Ho(GeO3)F [P21/m, #11] was studied in ML-HSE06 hybrid DFT (remark: without LO-TO splitting), where its ω_max(Γ) equals 865 cm^-1. Within ML-r2SCAN meta-GGA, Tm2Mg3BeSb2O12 [Pmma, #51] (remark: without LO-TO splitting) is found to have an ω_max(Γ) of 857 cm^-1. Ba4NiSe3 [I4/mmm, #139] was studied in ML-r2SCAN+rVV10 (remark: without LO-TO splitting), where its ω_max(Γ) equals 159 cm^-1. Within ML-r2SCAN+rVV10, Na2BeTe2 [Ibam, #72] (remark: without LO-TO splitting) is found to have an ω_max(Γ) of 449 cm^-1. Within ML-r2SCAN+rVV10, ordered AgAlSe1.5S0.5 [C2, #5] (remark: without LO-TO splitting) is found to have an ω_max(Γ) of 422 cm^-1. Within ML-r2SCAN+U, ordered Mg0.75Zn0.25V2O4 [C2, #5] (remark: without LO-TO splitting) is found to have an ω_max(Γ) of 664 cm^-1. Ba3Fe2TiO8 [P4/mmm] was studied in ML-r2SCAN+U (remark: without LO-TO splitting), where its ω_max(Γ) equals 690 cm^-1. Na3Ca2MoO6 [Pm, #6] was studied in ML-r2SCAN+U (remark: without LO-TO splitting), where its ω_max(Γ) equals 683 cm^-1.